Estimated by a model fitted to DFT

{"compound": "P42/mnm MnO2(100) on Fm-3m SrS(100)", "method": "estimated r2SCAN+rVV10", "work per unit area to separate the interface into two free surfaces [J m⁻²]": 0.97}
{"compound": "Fe(110)/WO2(111)", "method": "estimated r2SCAN+rVV10", "remark": "this method has passed no lab check, and failed one on pairs that react", "reversible work per unit area to separate the interface into two free surfaces [J m⁻²]": 2.58}
{"compound": "Pm-3m SrTiO3(110) on Pnma SrSnO3(001)", "method": "estimated r2SCAN+rVV10", "work per unit area to separate the interface into two free surfaces [J m⁻²]": 3}
{"compound": "AgMg(110)/InTaO4(010)", "method": "estimated r2SCAN+rVV10", "remark": "this method failed a lab check: a work of adhesion's change between two substrates", "reversible work per unit area to separate the interface into two free surfaces [J m⁻²]": 1.77}